Formula	Theory	Remark	Estimated Tauc bandgap E<sub>g</sub> [eV]
glassy Nb–B–O (21.1 at.% Nb, 10.4 at.% B and 68.5 at.% O)	ML-r²SCAN with HSE06's shift	a learned potential made the glass; this method failed a lab check	4.26
amorphous Ag5Te82S13	ML-r²SCAN with HSE06's shift	a learned potential made the glass; this method failed a lab check	0.41